# Surrogate-model predictions for possibly hypothetical materials (not first-principles results)

* CaGe on GaN(10-10): ML-r2SCAN with HSE06 band edges (remark: this method failed a lab check) electron injection barrier 0.86 eV
* ScPd3 on β-Ga2O3(001): ML-r2SCAN with HSE06 band edges (remark: this method failed a lab check) electron injection barrier 0.11 eV
* RuO2 on AlGaSb2(110): ML-r2SCAN with HSE06 band edges (remark: this method failed a lab check) electron injection barrier 0.69 eV
* PtCoO2 on Ga2AsSb(110): ML-r2SCAN with HSE06 band edges (remark: this method failed a lab check) electron injection barrier 0.12 eV
* CoGa3 on AlGaN2(0001): ML-r2SCAN with HSE06 band edges (remark: this method failed a lab check) electron injection barrier 1.72 eV
* Mg3La on GaP(110): ML-r2SCAN with HSE06 band edges (remark: this method failed a lab check) electron injection barrier 1.10 eV
* MgIn on AlN(000-1): ML-r2SCAN with HSE06 band edges (remark: this method failed a lab check) electron injection barrier 1.83 eV
* PtSn2 on InP(110): ML-r2SCAN with HSE06 band edges (remark: this method failed a lab check) electron injection barrier 0.43 eV
* LaSi on c-BN(001): ML-r2SCAN with HSE06 band edges (remark: this method failed a lab check) electron injection barrier 3.35 eV
* VPd2 on AlSb(001): ML-r2SCAN with HSE06 band edges (remark: this method failed a lab check) electron injection barrier 1.03 eV
* V4As3 on GaN(10-10): ML-r2SCAN with HSE06 band edges (remark: this method failed a lab check) electron injection barrier 0.89 eV
* Hf5Si3 on Si(111), with interfacial Se: ML-r2SCAN with HSE06 band edges (remark: this method failed a lab check) electron injection barrier 0.42 eV
* ScSe on 3C-SiC(110): ML-r2SCAN with HSE06 band edges (remark: this method failed a lab check) electron injection barrier 0.77 eV
* Zr3Cu4Si2 on Ge(110): ML-r2SCAN with HSE06 band edges (remark: this method failed a lab check) electron injection barrier 0.46 eV
* La2Ni3 on diamond(100): ML-r2SCAN with HSE06 band edges (remark: this method failed a lab check) electron injection barrier 4.22 eV
* Pt7Cu on AlGaN2(000-1): ML-r2SCAN with HSE06 band edges (remark: this method failed a lab check) electron injection barrier 2.16 eV
* ErBi on AlGaN2(10-10): ML-r2SCAN with HSE06 band edges (remark: this method failed a lab check; 4f levels left out) electron injection barrier 1.59 eV
* Mo5Si3 on β-Ga2O3(-201): ML-r2SCAN with HSE06 band edges (remark: this method failed a lab check) electron injection barrier 0.07 eV
* VZn3 on AlGaN2(10-10): ML-r2SCAN with HSE06 band edges (remark: this method failed a lab check) electron injection barrier 1.90 eV
* Pd2Ga on InAs(100): ML-r2SCAN with HSE06 band edges (remark: this method failed a lab check) electron injection barrier -0.31 eV
* LaRh2 on β-Ga2O3(100): ML-r2SCAN with HSE06 band edges (remark: this method failed a lab check) electron injection barrier 0.19 eV
* TaMoN on ZnO(000-1): ML-r2SCAN with HSE06 band edges (remark: this method failed a lab check) electron injection barrier 0.15 eV
* W2B on GaN(10-10): ML-r2SCAN with HSE06 band edges (remark: this method failed a lab check) electron injection barrier 0.72 eV
* CaMg2 on CdS(0001): ML-r2SCAN with HSE06 band edges (remark: this method failed a lab check) electron injection barrier -0.47 eV